ML estimates

SrPdAs in P-6m2, Pd and Sr on each other's sites, charge: 0 by ML-r2SCAN → antisite pair formation energy (nearby sites) 4.5 eV